Rough figures, taken from calculations and perturbed at random

Crystal & Space group & Case & Functional & Remark & Result \\
\hline
wurtzite GaN & P63mc & single B atom replacing Ga directly beside the N_i defect & approximate HSE06 & - & binding energy (positive if they attract) (B_Ga(0) + N_i(+2) → B_Ga–N_i(+2)) 1.53 eV \\
bixbyite Sc2O3 & - & silicon replacing a scandium atom beside a silicon atom occupying a scandium site & approximate HSE06 & - & complex binding energy, Si_Sc(-1) + Si_Sc(+1) → Si_Sc–Si_Sc(0) 0.58 eV \\
Hf0.5Zr0.5O2 in hafnia's polar orthorhombic form, with Hf and Zr in alternate (001) planes & - & Ga on the Hf site paired with N on the O site & approximate HSE06 & Ga_Hf–N_O(+4) has rearranged away from the named sites; the host may rearrange around N_O(+5); N_O(+5) may not be converged & pair binding energy at total charge +4 2.57 eV \\
InGaZnO4 & P2/m & single H interstitial and an extra O atom between lattice sites on neighbouring sites, an ordered alloy & approximate HSE06 & - & binding energy for H_i(+1) + O_i(0) → H_i–O_i(+1) 0.22 eV \\
m-HfO2 & - & nearest-neighbor pair of S replacing an O atom and a Mg atom occupying a Hf site & approximate HSE06 & - & binding energy (positive if they attract) (Mg_Hf(-2) + S_O(0) → Mg_Hf–S_O(-2)) 1.16 eV \\
4H-SiC & - & first-neighbour pair formed by N on the C sublattice and one C atom in place of a host Si atom & approximate HSE06 & - & energy gain upon C_Si(0) + N_C(+1) + e⁻ → C_Si–N_C(0) 1.21 eV \\
monoclinic ZrO2 & - & Al on Zr's site next to Ca on Zr's site & approximate HSE06 & the host may rearrange around Al_Zr–Ca_Zr(0); the host may rearrange around Ca_Zr(0) & binding energy (positive if they attract) (between neutral defects) 0.77 eV \\
β-Ga2O3 & C2/m & complex of Li at a Ga site and a Ti atom occupying a Ga site & approximate HSE06 & - & energy gain upon Li_Ga(-2) + Ti_Ga(+1) → Li_Ga–Ti_Ga(-1) 1.16 eV \\
C & Fd-3m & O_C-O_C complex & approximate HSE06 & - & binding energy with the Fermi level at the conduction band's bottom 3.15 eV \\
c-Si & - & 1NN complex of a single Ge atom replacing Si with the P_Si substitutional defect & approximate HSE06 & - & E_B (neutral) 0.37 eV \\
α-Al2O3 & - & interstitial O next to interstitial O & approximate HSE06 & - & binding energy (positive if they attract) (O_i(0) + O_i(0) → O_i–O_i(0)) 0.16 eV \\
bixbyite In2O3 & Ia-3 & zinc in place of one indium atom beside carbon on the oxygen site & approximate HSE06 & C_O–Zn_In(+5) may not be converged; C_O(+6) may not be converged & binding energy (attraction positive) for C_O(+6) + Zn_In(-1) → C_O–Zn_In(+5) 4.18 eV \\